All values below are estimates from a machine-learned model of what the named method would give, not calculations or measurements. Some random noise has been added.

With exchange and correlation described by ML-r²SCAN, the work of separation (relaxed, with the impurity staying on whichever surface gives the lower energy) for a layer of Ag (111) on a substrate of Ti2N (101) with H at 5.3 atoms per nm² sandwiched between them (remark: not checked against measurements) is about 1.3 J/m².
Method: ML-r2SCAN+rVV10; property: relaxed separation work; structure: Al-terminated V2AlC (0001) coated with In (101), with 9.3e14 S atoms per square centimetre at the boundary (remark: this method has passed no lab check, and failed one on pairs that react); value: 0.83 J/m².
Next is the Ta (110)/AlF3 (10-10) interface after the addition of 10.8 atoms/nm² of C (remark: not checked against measurements), where ML-r²SCAN puts the work of separation at about 0.9 J/m².
For the work of adhesion (energy per area to part the interface into relaxed surfaces, leaving the impurity where the energy is lower) for Ni (111) on corundum-type Ga2O3 (0001) with an amount of B equivalent to 1/2 ML where the two meet (remark: this method failed a lab check: a work of adhesion's change between two substrates), the ML-r2SCAN+rVV10 value is 3.1 J/m².
